A fitted model's guesses for materials that may not exist:

| compound | symmetry | method | result |
|---|---|---|---|
| Y2MgSe4 | C2/m | ML-r2SCAN+rVV10 | m_h* 0.78 m_0 |
| La3Ti3Ir3CN2 | Cm | ML-r²SCAN | plasma frequency ω_p 2.68 eV |